Properties predicted by machine learning for known or invented materials (not first-principles results)

tetragonal TiH$_2$(101) on InSe(0001) (P-6m2) was studied in ML-r²SCAN+rVV10 (remark: this method failed a lab check), where its ideal work of separation equals 0.40 J/m².
Within ML-r²SCAN+rVV10 with HSE06 band edges, a tetragonal AlInP$_2$(100) [zincblende (110)]/tetragonal Cu$_2$CdSiTe$_4$(001) junction is found to have a valence-band edge of the film above that of the substrate of -0.82 eV.
the Pt$_2$Ge/diamond(100) interface was studied in ML-r²SCAN with HSE06 band edges (remark: this method failed a lab check), where its Schottky barrier height for electrons equals 4.59 eV.
Within ML-r²SCAN with hybrid band edges, an a-Al$_{0.8}$Ti$_{0.2}$O$_{1.6}$ gate dielectric on GaAs (remark: a learned potential made the glass; this method failed a lab check) is found to have a conduction-band edge of the insulator above that of the semiconductor of 1.63 eV.
The (101) facet of tetragonal radium strontium titanium oxide RaSrTi$_2$O$_6$ in P4mm was studied in ML-DFT-r2SCAN, where its E$_{surf}$ equals 1.14 J/m².
The (11-21) surface of CsLuO2 in P63/m was studied in ML-DFT-r2SCAN, where its IP equals 3.19 eV.
P63/mmc Sr(0001) on P-3m1 CaMg2As2(0001), fit 2 was studied in ML-r²SCAN+rVV10 (remark: this method failed a lab check), where its ideal work of separation equals 0.79 J/m².
Within ML-r²SCAN+rVV10, hexagonal LiPd(10-11) on hexagonal CdBr$_2$(0001) [4H polytype] (remark: this method failed a lab check) is found to have an ideal work of separation of 0.47 J/m².
The (100) facet of orthorhombic lanthanum bismuth sulfide La$_8$Bi$_6$S$_3$ in Cmcm was studied in ML-DFT-PBEsol, where its work function Φ equals 3.57 eV.
monoclinic Pd-Ir-In compound Pd$_8$Ir$_2$In in C2/m was studied in ML-DFT-r2SCAN, where its ΔH$_f$ equals -0.10 eV/atom.
trigonal potassium lithium vanadium oxide K$_2$LiVO$_4$ in P3$_1$12 was studied in ML-DFT-r2SCAN, where its estimated energy gap equals 4.45 eV.
Within ML-DFT-r2SCAN, the (001) facet of orthorhombic vanadium indium germanide VInGe in Pnma is found to have an E$_{ads}$(C) from r2SCAN of 3.31 eV.
rhombohedral BaPd(CO$_3$)$_2$ in R-3 was studied in ML-DFT-r2SCAN (remark: without LO-TO splitting), where its highest Γ-point phonon frequency equals 1441 cm⁻¹.
Within ML-DFT-r2SCAN, orthorhombic zirconium indium silicide Zr$_4$InSi$_2$ in Cmcm is found to have a ρ(300 K) of 48 micro-ohm cm.
Within ML-HSE06 with spin-orbit coupling where it matters, averaged at 300 K, over all directions, monoclinic silver rhodium sulfide AgRhS$_2$ in P2$_1$/m is found to have a direction-averaged hole mass from HSE06 of 1.37 mₑ.
LaScO3/LaGa0.25Sc0.75O3 on BiYO3(001) was studied in an ML model of a dielectric-dependent hybrid + SOC (remark: this method failed a lab check), where its conduction-band edge of the second layer above that of the first layer equals 0.08 eV.